None of the values below was calculated or measured; each is a machine-learned estimate of what the named method would yield. Some random noise has been added.

The ML-predicted r2SCAN+rVV10 result for the work of separation after relaxation of TiN(001) in contact with VB(101) (CrB structure) across an interface containing Mg at 0.19 monolayer coverage (remark: this method has passed no lab check, and failed one on pairs that react) is 2.1 J/m2.
In ML-predicted HSE06, the binding energy (cost of moving the two defects far apart, all species neutral) associated with a single Fe interstitial as a nearest neighbour of Ba on the Sn sublattice in litharge-type SnO is 0.5 eV.
The value we adopt for the ML-predicted r2SCAN best-site segregation energy of substitutional N sitting between the Zn film and the Si(001) surface (remark: an idealized interface) is about -2.2 eV.
Based on ML-predicted HSE06, the complex binding energy (sum of the two neutral formation energies minus that of the neutral pair) for a defect pair in hexagonal La2O3 with an extra Cu atom between lattice sites next to a single O interstitial is estimated at about 3.4 eV.
Within ML-predicted HSE06, the pair stabilization energy (energy saved by combining two neutral defects into a neutral complex) for a vacancy on the N sublattice immediately neighbouring W substituting for Ga in wurtzite GaN comes to 1.0 eV.
In the case of a film of Mo(110) on La2O3(0001) (A-type sesquioxide structure) with C at 5.6 atoms per nm² at the interface (remark: not checked against measurements), the work of separation after relaxation from ML-predicted r2SCAN is 1.27 J/m2.
This section concerns an interstitial Sc atom at the interface of Pt on Si(110) (remark: an idealized interface), whose segregation energy in ML-predicted r2SCAN is -3.79 eV.
Density functional theory with ML-predicted r2SCAN puts the relaxed work of adhesion for Pd(001) deposited over a sheet density of 4.0e14 F atoms per cm² on IrO2(110) (rutile structure) (remark: not checked against measurements) at about 1.4 J/m2.
For the Bi_Si substitutional defect sitting between the Ni3Sb film and the Si(111) surface (remark: an idealized interface), ML-predicted r2SCAN gives the segregation energy as -0.8 eV.
For reference, the ML-predicted HSE06 complex binding energy (sum of the two neutral formation energies minus that of the neutral pair) for F on a host lattice site and the Hf-on-Si substitution on neighbouring sites in silicon is about 3.0 eV.
For the segregation energy for a single W interstitial at the Ge(111) face beneath a layer of Zr3Si2 (remark: an idealized interface), the ML-predicted r2SCAN value is about -2.8 eV.
Question: For Zn(0001) on LaScO3(100) (orthorhombic perovskite structure) with a sheet density of 8.0e14 H atoms per cm² between them (remark: not checked against measurements), what is the work of separation after relaxation in ML-predicted r2SCAN? Answer: about 0.40 J/m².
Method: ML-predicted HSE06; property: binding energy; structure: a single O vacancy next to Cu occupying one Sc site in Sc2O3 (remark: all defects neutral); value: 5.6 eV.
If you need the pair binding energy (energy of the isolated neutral defects minus that of the neutral pair) for an extra Sc atom between lattice sites adjacent to a substitutional Ba atom in Si, ML-predicted HSE06 gives 2.8 eV.
